zirconium monoarsenide/zinc sulfide (001)
functional: ML-r2SCAN with HSE06 band edges
remark: this method failed a lab check
electron barrier: 0.96 eV

W5Si3 on Si(110), with segregated H
functional: ML-r2SCAN with HSE06 band edges
remark: this method failed a lab check
electron barrier: 0.51 eV

ditungsten boride/gallium arsenide (001)
functional: ML-r2SCAN with HSE06 band edges
remark: this method failed a lab check
electron barrier: 0.62 eV

niobium digermanide/aluminum nitride (0001)
functional: ML-r2SCAN with HSE06 band edges
remark: this method failed a lab check
electron barrier: 2.59 eV

RuB2 on 4H-SiC(000-1)
functional: ML-r2SCAN with HSE06 band edges
remark: this method failed a lab check
electron barrier: 1.19 eV

V3Ge/c-BN(001)
functional: ML-r2SCAN with HSE06 band edges
remark: this method failed a lab check
electron barrier: 3.24 eV

Ti2Pd3/gallium nitride (0001)
functional: ML-r2SCAN with HSE06 band edges
remark: this method failed a lab check
electron barrier: 0.58 eV

C49-TiSi2/zinc oxide (10-10)
functional: ML-r2SCAN with HSE06 band edges
remark: this method failed a lab check
electron barrier: -0.22 eV

FeNi3/SiGe(001)
functional: ML-r2SCAN with HSE06 band edges
remark: this method failed a lab check
electron barrier: 0.69 eV

MgAg on 4H-SiC(0001)
functional: ML-r2SCAN with HSE06 band edges
remark: this method failed a lab check
electron barrier: 1.43 eV

WP2 on Ge(001)
functional: ML-r2SCAN with HSE06 band edges
remark: this method failed a lab check
electron barrier: 0.56 eV

ZrMo2 on GaAs(001)
functional: ML-r2SCAN with HSE06 band edges
remark: this method failed a lab check
electron barrier: 0.49 eV

dicobalt silicide/H-terminated diamond(111)
functional: ML-r2SCAN with HSE06 band edges
remark: this method failed a lab check
electron barrier: 4.84 eV

VPd3/cadmium telluride (001)
functional: ML-r2SCAN with HSE06 band edges
remark: this method failed a lab check
electron barrier: 0.49 eV

MgAg/aluminum nitride (10-10)
functional: ML-r2SCAN with HSE06 band edges
remark: this method failed a lab check
electron barrier: 2.72 eV

TaRh3/silicon(111), with interfacial As
functional: ML-r2SCAN with HSE06 band edges
remark: this method failed a lab check
electron barrier: 0.57 eV